Estimated by a model fitted to DFT

## P63/mmc NiSb(10-10) on Fm-3m Ca(100)
ML-r2SCAN+rVV10 results
work of separation: 2.13 J/m^2

## tetragonal CuInS2(110) on a tetragonal AlInP2(112) [zincblende (110)] substrate
ML-r2SCAN+rVV10 results
work of separation: 1.62 J/m^2

## Ag(001) on B-ended MoB2(0001) (rhombohedral MoB2 structure)
ML-r2SCAN+rVV10 results
remark: this method has passed no lab check, and failed one on pairs that react
work of separation: 2.25 J/m^2

## orthorhombic PtGe(101) on an orthorhombic Pd3B(001) substrate
ML-r2SCAN+rVV10 results
work of separation: 2.64 J/m^2

## perovskite Ti3AlN(111) on an orthorhombic PdSi(011) substrate
ML-r2SCAN+rVV10 results
work of separation: 3.3 J/m^2

## rhombohedral SrSn2As2(0001) on a cubic Ni3Ge(111) substrate
ML-r2SCAN+rVV10 results
work of separation: 1.49 J/m^2

## hexagonal Zn(0001) on a cubic Ir(111) substrate
ML-r2SCAN+rVV10 results
work of separation: 4.17 J/m^2

## Im-3m Fe(100) on Pnma SnS(100)
ML-r2SCAN+rVV10 results
remark: this method failed a lab check: work of separation
work of separation: 1.67 J/m^2